Mg4PtRh2 (space group R-3m, no. 166)
functional: ML-r2SCAN
unscreened Drude plasma energy: 4.64 eV

CaPtAl2Ga (space group I4mm)
functional: ML-r2SCAN
interconnect figure of merit ρλ: 12.4 ×10⁻¹⁶ Ω m²

Cr2F4O (space group C2/c, no. 15)
functional: ML-r2SCAN+U
upper limit of the phonon spectrum: 726 cm-1

cobalt diselenide (CoSe2) (space group P63mc, no. 186)
functional: ML-r2SCAN+rVV10
worst-axis resistivity scaling figure of merit ρ0 × λ: 30.6 ×10⁻¹⁶ Ω m²

potassium hexafluorophosphate (KPF6) (space group R-3, no. 148)
functional: ML-r2SCAN
maximum ωLO(Γ): 918 cm-1

Hg(H2PO2)2 (space group P21/c)
functional: ML-HSE06
predicted smallest direct band-gap energy Eg,dir: 5.08 eV

MgNiO10Si4 (space group P4/ncc, no. 130)
functional: ML-r2SCAN+U shifted to the HSE06 gap
maximum theoretical PV efficiency for a 0.5-micrometer-thick absorber (direct absorption only): 0.0 %

Bi2Mg5 (space group I4/mmm, no. 139)
functional: ML-r2SCAN
ε″ (interband, 0.75 eV): 36.1

CInTi3 (space group P6222, no. 180)
functional: ML-r2SCAN
volume-normalised absorption cross-section of a small spherical particle in water over 700–1350 nm: 4.86 μm²/μm³

Ba10Nb4O3 (space group I4/mmm, no. 139)
functional: ML-r2SCAN+rVV10
dip position in the reflection spectrum: 488 nm

CsSc2GaSb2Te2 (space group I-4m2)
functional: ML-r2SCAN+rVV10
net magnetization: 0.000 μB/atom

Cl3Hg2Te (space group P21/c, no. 14)
functional: ML-r2SCAN+rVV10
splitting between the lowest and second-lowest conduction bands: 0.01 eV

Ba2Ag2CaO2Se2 (space group Cmce)
functional: ML-r2SCAN
Poisson's ratio: 0.284

Hf2CoRu3 (space group P4mm)
functional: ML-r2SCAN
ε″ (interband, 3 eV): 21.5

KCdAl2F9 (space group Pnma)
functional: ML-r2SCAN+U shifted to the HSE06 gap
Abbe no.: 111

Fe13PtRhY (space group Cmcm, no. 63)
functional: ML-r2SCAN
fraction of daylight transmitted by a 10-nm-thick film: 22.6 %